Estimates from a network trained on simulations for known or invented materials (not calculations).

formula, space group, system, functional, median lifetime of heat-carrying phonons [ps]
LaBV₂O₈, #5, T = 300 K, ML-r²SCAN, 2.4